Rough figures, taken from calculations and perturbed at random

compound, space group, system, functional, result
Ga2O3, C2/m, "As migration by the interstitial mechanism, β-phase, charge +3", approximate r2SCAN, hopping barrier for long-range diffusion (along [0 1 0]) 0.24 eV
wurtzite GaN, P63mc, substitutional Mg on the Ga sublattice paired with a missing N atom, approximate HSE06, binding energy (positive if they attract) (Fermi level at mid-gap) 0.92 eV